A fitted model's guesses for possibly hypothetical materials (not simulated directly):

[ML-r2SCAN] KNa₂AlN₂ [I4/mmm]: electronic permittivity = 4.0
[ML-r2SCAN and r2SCAN+rVV10] ordered Rb₃Al₀.₅In₀.₅P₂ [Ibam]: electronic permittivity = 5.6
[ML-HSE06, on the structure from r2SCANh] CuNbN₂ [R3̄m]: electronic permittivity in HSE06 = 13
[ML-r2SCAN] RaMnPoO₆ [P312]: electronic permittivity = 4.6
[ML-r2SCAN and r2SCAN+rVV10] Fe(O2)F2 [P-1]: electronic permittivity = 2.6
[ML-HSE06] RbZn(CO₂)₃ [R3]: electronic permittivity = 2.5
[ML-r2SCAN and r2SCAN+rVV10] Rb₂GaSiTe₄S₃ [P2₁/m]: electronic permittivity = 5.5
[ML-r2SCAN] C8H13NO3 [P-1]: electronic permittivity = 2.5
[ML-r2SCAN] AgNb₂PS₁₀ [C2/c]: electronic permittivity by r2SCAN = 6.1
[ML-r2SCAN] MgB4O7 [P21]: electronic permittivity = 2.9
[ML-HSE06] ZnV2O6 [C2/m]: electronic permittivity = 4.9
[ML-r2SCAN] CaYCuSeS₂ [Cmcm]: electronic permittivity = 6.3
[ML-r2SCAN] BeGaAsTe [P222₁]: electronic permittivity by r2SCAN = 9
[ML-HSE06] K₂NaCrO₄ [I4̄]: electronic permittivity = 2.7
[ML-r2SCAN and r2SCAN+rVV10] Ag₆NbVS₈ [P4̄m2]: electronic permittivity = 5.1
[ML-r2SCAN] YAlBr₆ [P1̄]: electronic permittivity = 3.2
[ML-r2SCAN] YScTa₂SiGeN₈ [P4₁]: electronic permittivity = 8
[ML-r2SCAN] NaC₂O₃N₂H₃ [P2₁/m]: electronic permittivity = 2.9
[ML-r2SCAN] Zn₂Ge₁₂AsS₂N₁₅O₃ [P6₃mc]: electronic permittivity by r2SCAN = 4.9
[ML-HSE06] K₂Sc₂PuS₆ [C2/m]: electronic permittivity = 4.9
[ML-r2SCAN] LiSb(BO₃)₂ [P2₁/c]: electronic permittivity = 3.1
[ML-r2SCAN] lithium aluminate [I4̄2d]: electronic permittivity by r2SCAN = 2.6
[ML-r2SCAN] InAl₂P₃ [Cmc2₁]: electronic permittivity = 8
[ML-r2SCAN+U and HSE06] barium nickel tungstate [I4/m]: electronic permittivity = 4.5